Machine-learning estimates, not calculations

{"compound": "P6₃/mmc Zr(101̄0) on a P2₁/m Nb₂Se₃(101̄) substrate", "method": "estimated r2SCAN+rVV10", "work of separation per unit area [J/m2]": 2.3}
{"compound": "I4/mcm SrS₂(112) on a P4̄3n Ag₃PO₄(110) substrate", "method": "estimated r2SCAN+rVV10", "work of separation per unit area [J/m2]": 1.43}
{"compound": "Pm-3m ZrRh3(111) on Fm-3m Co(111)", "method": "estimated r2SCAN+rVV10", "work of separation per unit area [J/m2]": 4.14}
{"compound": "Pm3̄m LuPd(100) on a Pm3̄m SmRh(111) substrate", "method": "estimated r2SCAN+rVV10", "work of separation per unit area [J/m2]": 3.38}